Values estimated by a neural network for real and hypothetical materials.

[ML-DFT (r2SCAN)] Cs2Cd(PO4)F (Pnma): static dielectric constant = 7.6
[ML-B3LYP] K2V8O21 (C2/m): static dielectric constant = 31.3
[ML-r2SCANh] Mg2Ta2O7 (P-1): static dielectric constant = 13.8
[ML-DFT (r2SCAN)] tetragonal Cs2PbP4O12 (I-4): static dielectric constant = 9.9
[ML-DFT (r2SCAN)] rhombohedral NF3·3HF (R-3): static dielectric constant = 4.41
[ML-r2SCAN and r2SCAN+rVV10] tetragonal K6MgMn2Hg8Te4 (I-42d): static dielectric constant = 15.8
[ML-DFT (r2SCAN)] Ag2BeGeO4 (I-4): static dielectric constant = 10.5
[ML-DFT (r2SCAN)] monoclinic ordered Na0.5Li0.5Ho3SnS7 (Cm): static dielectric constant = 14.2